These calculated values have been blurred a little, so none is exact

When the Sc-F pair (Sc_Hf–F_O) in ferroelectric orthorhombic HfO2 is calculated with approximate HSE06, the binding energy E_b for F_O⁻ + Sc_Hf⁻ ⇌ (F_O-Sc_Hf)²⁻ (energy released on pairing) is -0.17 eV.
When the Mg-Ga pair (Mg_Si–Ga_Si) in 4H-SiC is calculated with approximate HSE06, the binding energy E_b for p-type limit, E_F = E_v (energy released on pairing) is 0.48 eV.
When vacancy-assisted diffusion of substitutional Cu on Pt sites in Pt (Fm-3m, #225) (fcc) is calculated with approximate r2SCAN, the 3D migration barrier is 1.01 eV.
When the Hf-Ga pair (Hf_Zr–Ga_Zr) in baddeleyite (ZrO2) is calculated with approximate HSE06 (remark: the host may rearrange around Ga_Zr–Hf_Zr(+2); the host may rearrange around Ga_Zr(+2)), the binding energy E_b for Ga_Zr²⁺ + Hf_Zr⁰ ⇌ (Ga_Zr-Hf_Zr)²⁺ (energy released on pairing) is -0.19 eV.
We ran approximate HSE06 on the H-Hf pair (H_i–Hf_In) in bixbyite In2O3 and found that its binding energy E_b for Fermi level at the host's own trapped hole's level (energy released on pairing) is -0.02 eV.
We ran approximate HSE06 on the Ga-C pair (Ga_Hf–C_O) in ordered Hf0.5Zr0.5O2 (Pc, #7) (alloy with ordered site occupancy) and found that its binding energy E_b for C_O²⁺ + Ga_Hf⁻ ⇌ (C_O-Ga_Hf)⁺ (energy released on pairing) is 2.36 eV.
We ran approximate HSE06 on the O-Si pair (O_i–Si_Ga) in InGaZnO4 (P2/m, #10) (alloy with ordered site occupancy) and found that its transition level ε(2+/+) measured from the VBM is 0.08 eV.
When He_i migration in Al2O3 (C2/m, #12) (θ-phase, charge state 0) is calculated with approximate HSE06, the [0 1 0] migration barrier is 1.13 eV.
We ran approximate HSE06 on the Ti-B pair (Ti_Mg–B_Mg) in B1 MgO (remark: B_Mg–Ti_Mg can rearrange into a lower defect) and found that its binding energy E_b for B_Mg⁺ + Ti_Mg²⁺ ⇌ (B_Mg-Ti_Mg)³⁺ (energy released on pairing) is 0.39 eV.
When the Si-Ge pair (Si_C–Ge_C) in diamond (C) is calculated with approximate HSE06, the transition level ε(+/0) measured from the VBM is 0.78 eV.
We ran approximate HSE06 on the Li-Li pair (Li_i–Li_Zn) in wurtzite ZnO (P63mc, #186) (remark: a level of Li_Zn(0) may be missing; Li_Zn probably holds its hole too weakly here) and found that its binding energy E_b for neutral pair from neutral constituents (energy released on pairing) is 3.3 eV.
When Pt_i migration in Sc2O3 (Ia-3, #206) (bixbyite, charge state 0) is calculated with approximate r2SCAN, the 3D migration barrier is 0.52 eV.